None of the values below was calculated or measured; each is a machine-learned estimate of what the named method would yield. Some random noise has been added.

The pair dissociation energy (energy needed to split the neutral pair into isolated neutral defects) for Fe on a host lattice site as a nearest neighbour of the Hf_i defect in germanium, according to estimated HSE06, is 2.61 eV.
For the relaxed interfacial work of separation for LiTaO3(10-10) (lithium niobate structure) coated with Tl(0001), with 1.1e15 atoms/cm² of F at the boundary (remark: not checked against measurements), the estimated r2SCAN value is 0.8 J/m².
Within the estimated HSE06 approximation, the defect binding energy (pair and separate parts all uncharged, positive means bound) for interstitial F and interstitial Co on neighbouring sites in GaSb (F-43m) takes the value 1.0 eV.
If estimated r2SCAN+rVV10 is used for the Cd(0001)/lithium niobate-type LiTaO3(11-20) junction incorporating 3.7 C atoms per square nanometre (remark: this method failed a lab check: a work of adhesion's change between two substrates), the resulting interfacial work of separation is about 0.52 J/m2.
